Approximate values from a learned model (not first-principles results):

compound & theory & remark & ideal work of separation with unrelaxed surfaces [J/m^2] \\
\hline
Cr₃Sb on an a-ZrO₂ substrate & ML-DFT (r2SCAN) & a learned potential made the glass & 0.86 \\
crystalline MoTiN₂ on an a-Al₂O₃ substrate, with 2 interfacial O atoms per nm² & ML-DFT (r2SCAN) & a learned potential made the glass & 2.74 \\
crystalline TiVN2 on amorphous Al2O3 & ML-DFT (r2SCAN) & a learned potential made the glass & 1.15 \\
Tc₃Cr on an a-SiO₂ substrate & ML-DFT (r2SCAN) & a learned potential made the glass & 1.51 \\
Ta₃Ti on an a-HfO₂ substrate & ML-DFT (r2SCAN) & a learned potential made the glass & 3.65 \\
crystalline W₃ScN₄ on an a-Al₂O₃ substrate & ML-DFT (r2SCAN) & a learned potential made the glass & 1.48 \\
largely disordered IrMg on an a-Al₂O₃ substrate & ML-DFT (r2SCAN) & a learned potential made the glass & 3.47 \\
crystalline Pb3VN4 on amorphous Al2O3 & ML-DFT (r2SCAN) & a learned potential made the glass & 0.90 \\